ML estimates for real and hypothetical materials (not first-principles results)

At the ML-HSE06 + spin-orbit coupling level, the junction between AlAsSb (Sb fraction 0.1875) and InGaP (In fraction 0.5625), pseudomorphic on In0.125Ga0.875As(001) (remark: this method failed a lab check) shows an Ec(In0.5625Ga0.4375P) - Ec(AlAs0.8125Sb0.1875) of -0.1 eV.
At the ML-HSE06 + spin-orbit coupling level, the junction between InAlAs (In fraction 0.625) and MgSSe (Se fraction 0.8125), pseudomorphic on GaAs0.25Sb0.75(001) (remark: this method failed a lab check) shows an Ec(MgS0.1875Se0.8125) - Ec(In0.625Al0.375As) of 0.7 eV.
At the ML-HSE06 + spin-orbit coupling level, ZnSe0.25Te0.75/Zn0.125Mg0.875Se on ZnSe0.25Te0.75(001) (remark: this method failed a lab check) shows an Ec(Zn0.125Mg0.875Se) - Ec(ZnSe0.25Te0.75) of -0.1 eV.
At the ML-HSE06 + spin-orbit coupling level, the junction between GaAs and ZnCdS (Zn fraction 0.375), pseudomorphic on GaAs(001) (remark: this method failed a lab check) shows an Ec(Zn0.375Cd0.625S) - Ec(GaAs) of -0.3 eV.
At the ML-HSE06 + spin-orbit coupling level, the junction between In0.25Al0.6875Ga0.0625P and In0.125Ga0.875As0.25P0.75, pseudomorphic on GaAs(001) (remark: this method failed a lab check) shows an Ec(In0.125Ga0.875As0.25P0.75) - Ec(In0.25Al0.6875Ga0.0625P) of 0.3 eV.
At the ML-HSE06 + spin-orbit coupling level, Zn0.5Mg0.5S0.625Se0.375/In0.25Ga0.75As0.6875P0.3125 on GaAs(001) (remark: this method failed a lab check) shows an Ec(In0.25Ga0.75As0.6875P0.3125) - Ec(Zn0.5Mg0.5S0.625Se0.375) of -0.4 eV.
According to ML-HSE06 + spin-orbit coupling, the junction between InAlAs (In fraction 0.4375) and AlGaSb (Al fraction 0.3125), pseudomorphic on ZnTe(001) (remark: this method failed a lab check) has an Ec(Al0.3125Ga0.6875Sb) - Ec(In0.4375Al0.5625As) of 0.5 eV.
At the ML-HSE06 + spin-orbit coupling level, the junction between InGaP (In fraction 0.375) and GeSn (Sn fraction 0.0625), pseudomorphic on In0.25Al0.75As(001) (remark: this method failed a lab check) shows an Ec(Ge0.9375Sn0.0625) - Ec(In0.375Ga0.625P) of -0.4 eV.
At the ML-HSE06 + spin-orbit coupling level, the junction between AlGaSb (Al fraction 0.1875) and In0.125Al0.0625Ga0.8125As0.0625Sb0.9375, pseudomorphic on InAs0.5625Sb0.4375(001) (remark: this method failed a lab check) shows an Ec(In0.125Al0.0625Ga0.8125As0.0625Sb0.9375) - Ec(Al0.1875Ga0.8125Sb) of -0.2 eV.
At the ML-HSE06 + spin-orbit coupling level, the junction between GaSb and InAlAs (In fraction 0.0625), pseudomorphic on GaSb(001) (remark: this method failed a lab check) shows an Ec(In0.0625Al0.9375As) - Ec(GaSb) of -0.1 eV.
At the ML-HSE06 + spin-orbit coupling level, the junction between InAs and In0.5Al0.3125Ga0.1875As, pseudomorphic on InP(001) (remark: this method failed a lab check) shows an Ec(In0.5Al0.3125Ga0.1875As) - Ec(InAs) of 0.5 eV.
At the ML-HSE06 + spin-orbit coupling level, the junction between Al0.875Ga0.125As0.9375P0.0625 and InAlAs (In fraction 0.125), pseudomorphic on GaAs(001) (remark: this method failed a lab check) shows an Ec(In0.125Al0.875As) - Ec(Al0.875Ga0.125As0.9375P0.0625) of 0.0 eV.
According to ML-HSE06 + spin-orbit coupling, the junction between InGaAs (In fraction 0.625) and ZnS0.125Se0.8125Te0.0625, pseudomorphic on Si0.5Ge0.5(110) (remark: this method failed a lab check) has an Ec(ZnS0.125Se0.8125Te0.0625) - Ec(In0.625Ga0.375As) of 0.5 eV.
At the ML-HSE06 + spin-orbit coupling level, the junction between ZnMgSe (Zn fraction 0.8125) and In0.8125Al0.1875As0.75P0.25, pseudomorphic on GaSb(001) (remark: this method failed a lab check) shows an Ec(In0.8125Al0.1875As0.75P0.25) - Ec(Zn0.8125Mg0.1875Se) of -0.4 eV.
At the ML-HSE06 + spin-orbit coupling level, the junction between Si0.09375P0.90625 and SiGe (Ge fraction 0.03125), pseudomorphic on Ge(110) (remark: this method failed a lab check) shows an Ec(Si0.96875Ge0.03125) - Ec(Si0.09375P0.90625) of 0.0 eV.
According to ML-HSE06 + spin-orbit coupling, the junction between ZnCdS (Zn fraction 0.5) and AlGaAs (Al fraction 0.4375), pseudomorphic on Si(110) (remark: this method failed a lab check) has an Ec(Al0.4375Ga0.5625As) - Ec(Zn0.5Cd0.5S) of 0.5 eV.